Q: What does ML-r2SCAN+rVV10 give for the P$\bar{3}$m1 Ho$_{2}$O$_{2}$Se(0001)/P$\bar{4}$m2 AlInP$_{2}$(100) [zincblende (110)] interface (remark: this method failed a lab check)?
A: The work of separation is 0.9 J/m^2.

Task: estimate the ML-r2SCAN+rVV10 result for the F$\bar{4}$3m BAs(110)/P6/mmm BaAg$_{5}$(0001) interface (remark: this method failed a lab check).
Answer: work of separation 1.4 J/m^2

Task: estimate the ML-r2SCAN+rVV10 result for the Pnma TiB(001)/P6$_{3}$/mmc GaS(0001) interface (remark: this method failed a lab check).
Answer: work of separation 1.4 J/m^2

Q: What does ML-r2SCAN+rVV10 give for the P$\bar{3}$m1 ZrS$_{2}$(0001)/P4$_{2}$/ncm AuBr(001) interface (remark: this method failed a lab check)?
A: The work of separation is 0.2 J/m^2.

Q: What does ML-r2SCAN+rVV10 give for F-43m GaSb(110) on R-3m SrNiF6(11-20) (remark: this method failed a lab check)?
A: The work of separation is 1.5 J/m^2.

Task: estimate the ML-r2SCAN+rVV10 result for the Pm$\bar{3}$m TiRe(111)/Pnma ThSe$_{2}$(001) interface (remark: this method failed a lab check).
Answer: work of separation 2.5 J/m^2

Task: estimate the ML-r2SCAN+rVV10 result for the Pn$\bar{3}$m SiC$_{2}$N$_{4}$(111)/Fm$\bar{3}$m Mg$_{2}$Sn(111) interface (remark: this method failed a lab check).
Answer: work of separation 1.1 J/m^2

Task: estimate the ML-r2SCAN+rVV10 result for the Fm$\bar{3}$m Cd$_{2}$Sn(111)/P$\bar{3}$m1 HfS$_{2}$(0001) interface (remark: this method failed a lab check).
Answer: work of separation 0.5 J/m^2